ML estimates for materials that may not exist (not first-principles results):

ML-r2SCAN+rVV10 gives ordered BaTe0.5S0.5 (R-3m) a hole effective mass along the c axis of 1.26 m_0.
ML-r2SCAN predicts that As5O14Tl3 (P31m) has a hole effective mass along the c axis of 4.3 m_0.
ML-r2SCAN predicts that AcCd2F8K (I-4m2) has a hole effective mass along the c axis of 7.4 m_0.
ML-r2SCAN predicts that IrO7Sm3 (P4cc) has a hole effective mass along the c axis of 10.9 m_0.